Estimates, from a fitted model

Columns: ML-estimated lattice constant c [ångströms]; ML-estimated highest phonon frequency [cm⁻¹]; ML-estimated melting point [K]; ML-estimated tensile modulus [gigapascals]; ML-estimated shear modulus [gigapascals]
R3̄m KZn₄As₃ = 15.48 228 1190 50 19.8
P4/m Zn7Pd4Si13 = 7.67 392 1035 143 54